| Crystal | Symmetry | Theory | Remark | Result |
|---|---|---|---|---|
| triclinic SrCaGe2O4 | P1, triclinic | ML-r²SCAN | - | mh 1.02 m_0 |
| AlP/In0.8125Ga0.1875As0.6875P0.3125 heterostructure (substrate: InP(001)) | - | ML-HSE06+SOC | this method failed a lab check | band offset CBM(In0.8125Ga0.1875As0.6875P0.3125) − CBM(AlP) -0.24 eV |